Estimates for ideal, clean interfaces

ML-r²SCAN+rVV10 run on hexagonal MnSb (10-10) covered by anti-ThCr2Si2-type La2BiO2 (101) finished: work of separation W_sep = 1.1 J/m²
ML-r²SCAN+rVV10 run on F-43m BeTe(110) on Fddd RuGa2(111) finished: work of separation W_sep = 0.8 J/m²
ML-r²SCAN+rVV10 run on tetragonal Y2BiO2 (101) covered by hexagonal Dy (10-10) finished: work of separation W_sep = 2.1 J/m²
ML-r²SCAN+rVV10 run on trigonal Sc2C (0001) covered by hexagonal Mo2GaC (0001) finished: work of separation W_sep = 3.7 J/m²